# ML estimates for materials that may not exist

[ML-r2SCAN+rVV10] Al2TiTe6 (C2/c): predicted least direct gap with spin-orbit coupling = 0.63 eV
[ML-GW (G₀W₀@r2SCAN)] CaPdO3 (Cmcm, no. 63): predicted least direct gap with spin-orbit coupling = 2.36 eV
[ML-r2SCAN+rVV10] La4Sc6Se15 (P42mc): predicted least direct gap with spin-orbit coupling = 0.60 eV
[ML-HSE06 hybrid DFT] BaYBS4 (C2/m, no. 12): predicted least direct gap with spin-orbit coupling = 3.01 eV
[ML-r2SCAN+rVV10] K5LiI6 (C2/m, no. 12): predicted least direct gap with spin-orbit coupling = 4.26 eV
[ML-HSE06 hybrid DFT] C6H20I4N2O2Sn (P2_1/c, no. 14): predicted least direct gap with spin-orbit coupling = 2.15 eV
[ML-r2SCAN meta-GGA] Y7Zr6InO24 (C2/c, no. 15): predicted least direct gap with spin-orbit coupling = 4.33 eV
[ML-HSE06 hybrid DFT] La4Y2Te9 (P-4n2): predicted least direct gap with spin-orbit coupling = 0.58 eV
[ML-HSE06 hybrid DFT] Cu2O(TaO3)2 (Pba2, no. 32): predicted least direct gap with spin-orbit coupling = 3.31 eV
[ML-HSE06 hybrid DFT] CsSbSeS (P-1, no. 2): predicted least direct gap with spin-orbit coupling = 2.38 eV
[ML-r2SCAN+rVV10] Cs6Na3AlIn2Cl18 (P-1, no. 2): predicted least direct gap with spin-orbit coupling = 3.81 eV
[ML-GW (G₀W₀@r2SCAN)] BiInO3 (R3c): predicted least direct gap with spin-orbit coupling = 4.22 eV